Predictions of a model fitted to DFT for possibly hypothetical materials.

With ML-DFT-r2SCAN, we obtain for La<sub>4</sub>Ti<sub>2</sub>In<sub>2</sub>O<sub>13</sub> in P1 a formation energy per atom of -3.21 eV per atom.

Calculations on Ni3Zn4 in Ia-3d with ML-DFT-r2SCAN yield a predicted E<sub>gap</sub> of 0.00 eV.

With ML-DFT-r2SCAN, we obtain for SrSnV<sub>2</sub>O<sub>8</sub> in C2/m an ε<sub>inf</sub> of 3.42.

With ML-r2SCAN+rVV10, we obtain for SeAs2Te4 in C2/m a shear modulus of 15.0 GPa.

With ML-r2SCAN+rVV10 with HSE06 band edges, we obtain for P-3m1 PtSe<sub>2</sub>(0001) on P4/nmm CaHI(001) (remark: this method failed a lab check) a Schottky barrier to the conduction band of 2.16 eV.

With ML-DFT-r2SCAN, we obtain for amorphous 35.5Ta<sub>2</sub>O<sub>5</sub>-25.5Al<sub>2</sub>O<sub>3</sub>-20.9La<sub>2</sub>O<sub>3</sub>-18.2SiO<sub>2</sub> (mol%) (remark: a learned potential made the glass) a predicted bandgap with tail states of 4.02 eV.

Calculations on CoNb<sub>12</sub>PbSi<sub>4</sub>C<sub>6</sub> in P-6 with ML-DFT-r2SCAN yield a formation energy per atom of -0.52 eV per atom.

With ML-r2SCAN+rVV10, we obtain for the VSe<sub>2</sub>–single-layer Sb<sub>2</sub>Te<sub>3</sub> interface an unrelaxed W<sub>sep</sub> of 0.29 J/m².